Estimates from a network trained on simulations for materials that may not exist (not calculations).

ML-r2SCAN with hybrid band edges run on film of a-Hf2Pr2O7 on GaN (remark: a learned potential made the glass; this method failed a lab check; 4f levels left out) finished: CBO (insulator relative to the semiconductor) = 1.74 eV
an ML model of a learned potential run on amorphous Ta63Al19Si18 oxide finished: specific mass = 5.31 g/cm^3
ML-r2SCAN+rVV10 run on 2L-TaSe2 (SG 160) (remark: this method failed a lab check) finished: separation energy per unit area = 0.359 J/m²
ML-r²SCAN run on IrGa on AlGaAs2(110) finished: specific interface energy γi = 0.71 J/m²
ML-r²SCAN run on Nb2BRu (I41/amd), (001) surface finished: work function φ = 4.25 eV
ML-r2SCAN+rVV10 run on La2Zr2O7(110) on a Ca2Ta2O7(110) substrate (remark: this method failed a lab check) finished: work of separation per unit area = 1.82 J/m²
ML-r2SCAN with HSE06 band edges run on GaN(10-10) contacted by IrSn (remark: this method failed a lab check) finished: n-type barrier height = 1.33 eV
ML-r2SCAN+rVV10 with HSE06 band edges run on In8As7P (F-43m), interstitial H (remark: further charges may be stable) finished: ε(0/+) − Ev = 0.51 eV